# Output of a DFT surrogate for possibly hypothetical materials (not calculations)

ML-r2SCAN run on HfZr₃B₃N [R3m, no. 160] finished: stiffness coefficient c13 = 106 GPa